{"compound": "C8H9NO3", "space_group": "P2_1", "method": "ML-r2SCAN", "electronic permittivity by r2SCAN": 2.76}
{"compound": "BrHMgO", "space_group": "P1", "method": "ML-r²SCAN and r²SCAN+rVV10", "electronic permittivity": 2.83}
{"compound": "SSe2Sr6Te3", "space_group": "C2/m", "method": "ML-r²SCAN and r²SCAN+rVV10", "electronic permittivity": 5.05}
{"compound": "BiGdS4", "space_group": "P2_1/c", "method": "ML-HSE06", "electronic permittivity": 8.6}
{"compound": "Au3Br3Cl6K8Rb4", "space_group": "P2_1", "method": "ML-HSE06", "electronic permittivity": 2.73}
{"compound": "Ba2Mg2O2TeSe", "space_group": "P3m1", "method": "ML-r2SCAN", "electronic permittivity": 4.51}
{"compound": "AgNiO5Y2", "space_group": "P3_1", "method": "ML-HSE06", "electronic permittivity": 6.51}
{"compound": "HgNa2PoS12Ti4", "space_group": "P1", "method": "ML-r²SCANh", "electronic permittivity": 8.3}
{"compound": "CaNiO6Si2", "space_group": "C2/c", "method": "ML-r2SCAN", "electronic permittivity by r2SCAN": 3.22}
{"compound": "MnO6Ru2", "space_group": "C2/c", "method": "ML-HSE06", "electronic permittivity": 11.2}
{"compound": "CuKP2S6", "space_group": "I4/mcm", "method": "ML-HSE06", "electronic permittivity": 4.26}
{"compound": "AlInO6Sr3", "space_group": "R-3c", "method": "ML-r2SCAN", "electronic permittivity": 3.64}